These calculated values have been blurred a little, so none is exact.

The table lists the approximate HSE06 hybrid DFT E_bind for neutral pair from neutral constituents (isolated defects minus complex) for a F–Sb defect pair (F_i–Sb_Si) in Si as about 1.33 eV.
We report the approximate HSE06 hybrid DFT E_bind for neutral pair from neutral constituents (isolated defects minus complex) for a N–Al defect pair (N_B–Al_B) in h-BN (P63/mmc, No. 194) as 0.29 eV.
The approximate HSE06 hybrid DFT value of the E_bind for neutral pair from neutral constituents (isolated defects minus complex) for C on Si's site next to interstitial Fe in diamond cubic Si (Fd-3m) is about -0.50 eV.
Question: For a S–In defect pair (S_As–In_Ga) in GaAs, what is the E_bind for neutral pair from neutral constituents (isolated defects minus complex) in approximate HSE06 hybrid DFT? Answer: about 0.4 eV.
The predicted E_bind for neutral pair from neutral constituents (isolated defects minus complex) for a P–F defect pair (P_Si–F_O) in alpha-quartz SiO2 (P3221, No. 154) (remark: the host may rearrange around F_O(0)), using approximate HSE06 hybrid DFT, is about 4.36 eV.
Within approximate HSE06 hybrid DFT, the E_bind for neutral pair from neutral constituents (isolated defects minus complex) for a H–vacancy defect pair (H_i–V_Zn) in ZnSe comes to 2.84 eV.
We report the approximate HSE06 hybrid DFT E_bind for neutral pair from neutral constituents (isolated defects minus complex) for a Sc–La defect pair (Sc_Hf–La_Zr) in HfZrO4 (Pc, No. 7, ordered alloy) as about 0.47 eV.
The E_bind for neutral pair from neutral constituents (isolated defects minus complex) obtained with approximate HSE06 hybrid DFT for a Li–Li defect pair (Li_i–Li_Zn) in ZnO (remark: a level of Li_Zn(0) may be missing; Li_Zn probably holds its hole too weakly here) is about 3.34 eV.
If you need the E_bind for neutral pair from neutral constituents (isolated defects minus complex) for an O–O defect pair (O_i–O_N) in β-Si3N4 (remark: the host may rearrange around O_N(0)), approximate HSE06 hybrid DFT gives about 4.0 eV.
Entry for a H–N defect pair (H_i–N_Te) in ZnTe: approximate HSE06 hybrid DFT E_bind for neutral pair from neutral constituents (isolated defects minus complex) = about 4.42 eV.
The approximate HSE06 hybrid DFT value of the E_bind for neutral pair from neutral constituents (isolated defects minus complex) for a Sn–B defect pair (Sn_Ge–B_Ge) in Ge is about 0.22 eV.
